Rough figures, taken from calculations and perturbed at random

compound	space group	case	theory	remark	result
alpha-quartz SiO2	P3221	1NN complex of the Li_i defect with a single B atom replacing Si	approximate HSE06	-	pair binding energy for a Fermi level at mid-gap 1.43 eV
wurtzite ZnO	P63mc	Ga on the Zn site beside Ga replacing a Zn atom	approximate HSE06	-	complex binding energy for total charge +2 -1.12 eV
2H-AlN	-	Y at an Al site paired with an extra, interstitial N atom	approximate HSE06	-	energy lowering upon pairing, Y_Al(0) + N_i(-1) → Y_Al–N_i(-1) 0.59 eV
2H-WSe2	P63/mmc	V_Se-H_i complex	approximate HSE06	-	binding energy for E_F pinned at mid-gap 1.36 eV
β-Ga2O3	-	first-neighbour pair formed by Zr occupying one Ga site and the Li_Ga substitutional defect	approximate HSE06	-	binding energy associated with Li_Ga(+1) + Zr_Ga(+1) → Li_Ga–Zr_Ga(+2) -0.3 eV
m-ZrO2	-	single Al atom replacing Zr immediately neighbouring the Ga-on-Zr substitution	approximate HSE06	-	binding energy with pair and constituents neutral 1.54 eV
wurtzite GaN	-	fluorine replacing a nitrogen atom paired with manganese replacing a gallium atom	approximate HSE06	-	binding energy (positive if they attract) (F_N(+2) + Mn_Ga(-1) → F_N–Mn_Ga(+1)) 1.6 eV
hexagonal La2O3	-	Al at a site normally held by La and one Ge atom in place of a host La atom side by side	approximate HSE06	-	binding energy for Al_La(0) + Ge_La(-3) → Al_La–Ge_La(-3) 0.3 eV
rock-salt MgO	-	first-neighbour pair formed by one Ti atom in place of a host Mg atom and the Al_Mg substitutional defect	approximate HSE06	-	binding energy (attraction positive) for Al_Mg(+1) + Ti_Mg(0) → Al_Mg–Ti_Mg(+1) -0.18 eV
h-BN	P63/mmc	nearest-neighbour configuration of the Al-on-B substitution and the V_B defect	approximate HSE06	v_B can rearrange into a lower defect	energy lowering upon pairing, Al_B(0) + v_B(-1) → Al_B–v_B(-1) 1.82 eV
germanium	-	C atom occupying a Ge site next to N in place of one Ge atom	approximate HSE06	-	neutral-state association energy 0.97 eV
crystalline InGaZnO4, with Ga and Zn ordered in rows	-	complex of aluminum substituting for gallium and a vacant indium site	approximate HSE06	the host may rearrange around Al_Ga–v_In(0); Al_Ga–v_In can rearrange into a lower defect; the host may rearrange around v_In(0)	energy lowering upon pairing, Al_Ga(0) + v_In(0) → Al_Ga–v_In(0) 0.18 eV
sinoite (Si2N2O)	-	P-on-Si substitution paired with one F atom in place of a host O atom at nearest-neighbour distance	approximate HSE06	-	binding energy for E_F pinned at mid-gap 0.83 eV
ferroelectric orthorhombic HfO2	-	Ti occupying one Hf site and interstitial O side by side	approximate HSE06	-	defect-pair binding energy for Ti_Hf(0) + O_i(0) → Ti_Hf–O_i(0) 0.26 eV
diamond	-	substitutional germanium on the carbon sublattice next to interstitial carbon	approximate HSE06	Ge_C–C_i(-2) may not be converged	equilibrium binding energy at the conduction band's bottom 2.67 eV
CuAu-I ordered InGaAs2	-	complex of Be occupying one Ga site and one H atom in an interstitial position at nearest-neighbour separation, an ordered alloy	approximate HSE06	-	binding energy for E_F pinned at mid-gap 0.68 eV
bixbyite Y2O3	-	nearest-neighbour pair of the Si_Y substitutional defect and the Al-on-Y substitution	approximate HSE06	some electrons of Al_Y–Si_Y(-2) may be the host's own; some electrons of Si_Y(-2) may be the host's own	equilibrium binding energy at the conduction band's bottom 0.16 eV
silicon	-	first-neighbour pair formed by S at a site normally held by Si and substitutional S on the Si site	approximate HSE06	-	defect-pair binding energy for S_Si(+1) + S_Si(+1) → S_Si–S_Si(+2) 2.08 eV
theta-Al2O3	C2/m	Mg on Al's site next to interstitial H	approximate HSE06	-	binding energy for all-neutral constituents 5.26 eV